Estimated by a model fitted to DFT

{"compound": "Pm-3m NbRh3(100) on Pm-3m ZrRu(110)", "method": "estimated r2SCAN+rVV10", "work of separation [J/m²]": 4.53}
{"compound": "Cmcm Zr3AlN(010) on Pmn21 WTe2(001)", "method": "estimated r2SCAN+rVV10", "work of separation [J/m²]": 2}
{"compound": "Pm-3m HoHg(110) on I41/a BaMoO4(101)", "method": "estimated r2SCAN+rVV10", "remark": "this method failed a lab check: work of separation", "work of separation [J/m²]": 1.37}
{"compound": "Ni(110) (Fm-3m) deposited on YVO4(110) (I41/amd)", "method": "estimated r2SCAN+rVV10", "remark": "this method failed a lab check: work of separation", "work of separation [J/m²]": 1.39}
{"compound": "Fm-3m LaMg3(100) on P63/mcm Ti5Si3(0001)", "method": "estimated r2SCAN+rVV10", "work of separation [J/m²]": 2.29}
{"compound": "interface between Ni(111) and CaTiO3(100)", "method": "estimated r2SCAN+rVV10", "remark": "this method failed a lab check: a work of adhesion's change between two substrates", "work of separation [J/m²]": 1.25}
{"compound": "HfGe2(010) (Cmcm) deposited on V6Si5(010) (Ibam)", "method": "estimated r2SCAN+rVV10", "work of separation [J/m²]": 3.22}
{"compound": "Ho(10-10) (P63/mmc) deposited on Zr2Se(100) (Pnnm)", "method": "estimated r2SCAN+rVV10", "work of separation [J/m²]": 2.16}
{"compound": "interface between Y(0001) and B-terminated ScB2(0001)", "method": "estimated r2SCAN+rVV10", "remark": "this method has passed no lab check, and failed one on pairs that react", "work of separation [J/m²]": 5.26}
{"compound": "In(110) (I4/mmm) deposited on Au(100) (Fm-3m)", "method": "estimated r2SCAN+rVV10", "work of separation [J/m²]": 2.04}
{"compound": "Fd-3m LaRh2(100) on P41212 MgAs4(100)", "method": "estimated r2SCAN+rVV10", "remark": "this method failed a lab check: work of separation", "work of separation [J/m²]": 2.56}
{"compound": "ZnTe(100) (F-43m) deposited on KGa3(112) (I-4m2)", "method": "estimated r2SCAN+rVV10", "work of separation [J/m²]": 0.77}
{"compound": "interface between Sb(0001) and ZrSiO4(101)", "method": "estimated r2SCAN+rVV10", "remark": "this method failed a lab check: a work of adhesion's change between two substrates", "work of separation [J/m²]": 0.42}
{"compound": "HfRu(100) (Pm-3m) deposited on TaSb2(20-1) (C2/m)", "method": "estimated r2SCAN+rVV10", "work of separation [J/m²]": 2.96}
{"compound": "AgGaTe2(101) (I-42d) deposited on LaSeF(0001) (P63/mmc)", "method": "estimated r2SCAN+rVV10", "work of separation [J/m²]": 0.52}
{"compound": "interface between Rh(001) and CoSi2(111)", "method": "estimated r2SCAN+rVV10", "remark": "this method has passed no lab check, and failed one on pairs that react", "work of separation [J/m²]": 4.86}
{"compound": "Ta2Ni(110) (I4/mcm) deposited on NbIr(101) (P4/mmm)", "method": "estimated r2SCAN+rVV10", "work of separation [J/m²]": 5.14}
{"compound": "HfS2(0001) (P-3m1) deposited on CdTe(111)A (F-43m)", "method": "estimated r2SCAN+rVV10", "work of separation [J/m²]": 0.3}
{"compound": "TiSi(001) (Pnma) deposited on Ti3Se4(10-10) (P63/m)", "method": "estimated r2SCAN+rVV10", "work of separation [J/m²]": 1.66}
{"compound": "Fdd2 PdF4(010) on P212121 BaGeO3(001)", "method": "estimated r2SCAN+rVV10", "work of separation [J/m²]": 1.35}
{"compound": "I4/mcm Ta2Ni(110) on P213 CoSi(110)", "method": "estimated r2SCAN+rVV10", "work of separation [J/m²]": 4.92}
{"compound": "SrSn2As2(0001) (R-3m) deposited on LaRu2(100) (Fd-3m)", "method": "estimated r2SCAN+rVV10", "work of separation [J/m²]": 1.88}
{"compound": "BN(0001) (P63/mmc) deposited on SmSI(0001) (R-3m)", "method": "estimated r2SCAN+rVV10", "work of separation [J/m²]": 0.22}
{"compound": "P42/mnm IrO2(100) on Fm-3m PtIn2(111)", "method": "estimated r2SCAN+rVV10", "work of separation [J/m²]": 1.69}
{"compound": "W(110) (Im-3m) deposited on Cr3C(010) (Pnma)", "method": "estimated r2SCAN+rVV10", "work of separation [J/m²]": 6.23}
{"compound": "SnSe(010) (Cmcm) deposited on SiC(110) (F-43m)", "method": "estimated r2SCAN+rVV10", "work of separation [J/m²]": 1.45}
{"compound": "TiSi(001) (Pnma) deposited on SrMg2Bi2(0001) (P-3m1)", "method": "estimated r2SCAN+rVV10", "remark": "this method failed a lab check: work of separation", "work of separation [J/m²]": 1.2}
{"compound": "Cs2PtCl6(110) (Fm-3m) deposited on BaAgSb(10-10) (P63/mmc)", "method": "estimated r2SCAN+rVV10", "work of separation [J/m²]": 0.95}
{"compound": "IrSi(011) (Pnma) deposited on ZrW2(100) (Fd-3m)", "method": "estimated r2SCAN+rVV10", "work of separation [J/m²]": 4.88}
{"compound": "HfSiO4(100) (I41/amd) deposited on Mg3Nb6O11(01-12) (P-3m1)", "method": "estimated r2SCAN+rVV10", "work of separation [J/m²]": 1.53}
{"compound": "LaZn(110) (Pm-3m) deposited on AlB2(0001) (P6/mmm)", "method": "estimated r2SCAN+rVV10", "work of separation [J/m²]": 3.16}
{"compound": "Cmcm YSi(010) on P63/mmc Zr(0001)", "method": "estimated r2SCAN+rVV10", "work of separation [J/m²]": 2.3}